# Approximate values from a learned model for real and hypothetical materials (not first-principles results)

According to ML-DFT (r2SCAN), Ba2PdS4As3 (P-4m2) has a R at λ = 550 nm of 29 %. According to ML-r2SCAN+rVV10, triclinic HgC3OH4Br2 (P-1, no. 2) has a vibrational contribution to the free energy at 200 K of 148 meV atom⁻¹. According to ML-DFT (r2SCAN), triclinic TiGe4O10 (P-1, no. 2) has a birefringence Δn of 0.14. At the ML-r2SCAN with spin–orbit coupling level, Sr2CaTe3 (Immm) shows a valence-band spin splitting Δ_v of 0.0 meV. According to ML-DFT (r2SCAN), tetragonal Ni2Rh3Pt (P4/mmm, no. 123) has a R at λ = 650 nm of 76 %. According to ML-r2SCAN with spin–orbit coupling, monoclinic H20C6SeSBr2 (P2_1/m, no. 11) has a valence-band spin splitting Δ_v of 0.0 meV. According to ML-DFT (r2SCAN), tetragonal CuMgMo2N3 (I4/mmm, no. 139) has a ratio of absorption cross-section to particle volume for a small sphere suspended in water at wavelengths of 700 to 1350 nm of 5.9 μm²/μm³. According to ML-DFT (r2SCAN), tetragonal Zr12In12Sb36Pt3Au (P4, no. 75) has a maximum plasma frequency of 3.2 eV. According to ML-r2SCAN with spin–orbit coupling, rhombohedral PdScBr3 (R-3, no. 148) has a conduction-electron spin splitting of 0 meV. At the ML-r2SCAN+U level, monoclinic Zn3NiO4(O2) (C2/c, no. 15) shows a lowest energy among non-FM spin configurations, referenced to FM of -3 meV per magnetic atom. At the ML-hybrid DFT (HSE06) level, monoclinic Ac9Ga2Sb6Au3O30 (P2/m, no. 10) shows a normal-incidence reflectivity from ε_∞ of 0.13. At the ML-DFT (r2SCAN) level, orthorhombic HfAuPt2 (Cmcm, no. 63) shows an interband part of Im ε(ω) at a photon energy of 1.5 eV of 21. According to ML-r2SCAN+rVV10, rubidium antimonide (0001) (P6_3/mmc) with an indium monoselenide (0001) (R3m) overlayer has a potential step due to the interface dipole of 2.2 eV. At the ML-r2SCAN+rVV10 level, orthorhombic Ca3PdGe3 (Cmcm, no. 63) shows a DOS(E_F) of 0.34 per eV per atom. At the ML-DFT (r2SCAN) level, hexagonal YCo2Ga9 (P6/mmm, no. 191) shows a reflectance at the local minimum of the reflection spectrum of 57 %. At the ML-DFT (r2SCAN) level, rhombohedral CuMgBe2AlO5 (R3m, no. 160) shows an averaged LO-phonon energy E_LO of 91 meV. According to ML-DFT (r2SCAN), hexagonal MgRh3Ge2 (P6_3/mmc, no. 194) (remark: probably metallic, and in good metals electrons carry most of the heat) has a minimum lattice thermal conductivity of 1.0 W/mK. According to ML-DFT (r2SCAN), orthorhombic Ba3O2Ge2 (Immm, no. 71) has a R at λ = 633 nm of 30 %. According to ML-DFT (r2SCAN), CaTh6Mg7Au4 (Cm) has an E-modulus of 70 GPa. At the ML-DFT (r2SCAN) level, tetragonal V2Co2InSb (I-42d, no. 122) shows a Frohlich coupling strength for holes of 0.30. At the ML-r2SCAN shifted to the HSE06 gap level, rhombohedral BaAsBiTiO6 (R3, no. 146) shows a long-wavelength birefringence of 0.10. At the ML-DFT (r2SCAN) level, TiZrC (P21/c) shows a ratio of absorption cross-section to particle volume for a small sphere suspended in water at wavelengths of 700 to 1350 nm of 6.9 μm²/μm³. According to ML-HSE06 with spin–orbit coupling, the interface of Zn0.625Mg0.375O with Al0.75In0.25N grown on GaN(10−10) has a predicted bandgap of Mg0.375Zn0.625O of 3.4 eV. According to ML-r2SCAN with spin–orbit coupling, monoclinic Cs2BeSe2 (P2_1/c, no. 14) has a valence-band spin splitting Δ_v of 0.0 meV.